Properties predicted by machine learning for materials that may not exist:

We ran ML-r2SCAN on VPt on InAlP2(110) and found that its interfacial energy per unit area (γ_int) is 0.69 J m⁻².

We ran ML-r2SCAN on La2Ni3 on AlGaN2(000-1) and found that its interfacial energy per unit area (γ_int) is 0.23 J m⁻².